# Surrogate-model predictions for known or invented materials (not simulated directly)

## CdMg3O4 (space group Pmn21)
ML-r2SCAN results
vibrational free energy (50 K): 68.5 meV/atom

## LaVOCr2 (space group No. 12)
ML-r2SCAN results
cohesive energy: 4.77 eV/atom